Approximate values from a learned model for real and hypothetical materials (not first-principles results):

ML-r2SCAN+rVV10 predicts that Fm-3m PbTe(100) on Fm-3m SrS(100), fit 2 (remark: this method failed a lab check) has a work of separation of 0.50 J/m².
ML-r2SCAN+rVV10 gives the W(110) [Im-3m]/trigonal SrMg2Sb2(0001) interface (remark: this method failed a lab check) a work of separation of 1.95 J/m².